This document contains no calculations or measurements, only machine-learned estimates of what each named method would give. Some random noise has been added.

Note on the EuSi2/Si(100) interface with carbon at an interstitial site (remark: an idealized interface): best-site segregation energy (interface minus semiconductor interior) with ML-r2SCAN is -3.87 eV.
With ML-r2SCAN, the bulk-to-interface segregation energy for one aluminum atom in an interstitial position sitting between the TaV2 film and the Si(110) surface (remark: an idealized interface) is -3.2 eV.
As for arsenic on the Si sublattice sitting between the ScGe film and the SiGe(100) surface (remark: an idealized interface), the segregation energy (negative when the best interface site is more stable than a site inside the semiconductor) with ML-r2SCAN comes out at 0.14 eV.
The predicted segregation energy (final minus initial energy as the dopant leaves the semiconductor interior for the best interface site) for amorphous Ga0.9Al0.1O1.5 on Si(100) with an extra sulfur atom between lattice sites at the interface (remark: an idealized interface; a learned potential made the glass), using ML-r2SCAN, is about -2.3 eV.
The ML-r2SCAN prediction for the minimum segregation energy (interface minus semiconductor interior, at the most favourable site) of tellurium occupying one Si site at the ReSi/SiGe(100) interface (remark: an idealized interface) is about -2.44 eV.
For a single ruthenium interstitial in the interfacial region of WNi4/Si(111) (remark: an idealized interface), we find the ML-r2SCAN bulk-to-interface segregation energy to be -2.51 eV.
The ML-r2SCAN number for the segregation energy (energy change on moving the dopant from inside the semiconductor to its most stable interface site) of the HfGe/Si(100) heterointerface hosting one titanium atom in an interstitial position (remark: an idealized interface) is -3.5 eV.
We report the ML-r2SCAN segregation energy (negative when the best interface site is more stable than a site inside the semiconductor) for the amorphous Si0.6Ca0.4O1.16N0.29/SiGe(100) interface with magnesium on the Si sublattice (remark: an idealized interface; a learned potential made the glass) as about -1.6 eV.
For the interfacial dopant segregation energy of indium at a site normally held by Si at the interface of Si(100) with an overlayer of Ta2C (remark: an idealized interface), ML-r2SCAN yields -1.3 eV.
What does ML-r2SCAN give for the best-site segregation energy of the C_Si substitutional defect at the junction of V5Si3 (relaxed from COD 1539602) and SiGe(100) (remark: an idealized interface)? -1.92 eV.
ML-r2SCAN puts the bulk-to-interface transfer energy (dopant energy at the best interface site minus that in the semiconductor) for an interstitial chromium atom at an interface site in the amorphous Ta0.7Ga0.3O2.2/Si(100) stack (remark: an idealized interface; a learned potential made the glass) at -0.59 eV.
If ML-r2SCAN is used for indium on the Si sublattice at the interface that Si(100) forms with Cr3Si (A15) (remark: an idealized interface), the resulting interfacial segregation energy is -1.53 eV.
Result for the oxygen interstitial where MoNi3 (relaxed from COD 1522820) meets Si(110) (remark: an idealized interface), ML-r2SCAN level, dopant segregation energy (best interface site relative to the semiconductor interior, negative if the interface is preferred): -1.0 eV.
If ML-r2SCAN is used for tungsten at an interstitial site at the buried interface of amorphous Y0.8Ta0.2O1.7-covered SiGe3(001) (remark: an idealized interface; a learned potential made the glass), the resulting energy of segregation (dopant at the optimal interface site minus dopant in the semiconductor) is -0.4 eV.
The segregation energy (dopant energy at the best interface site minus that inside the semiconductor) for aluminum occupying one Ge site at the junction of Y (hcp) and Ge(111) (remark: an idealized interface), according to ML-r2SCAN, is -0.8 eV.
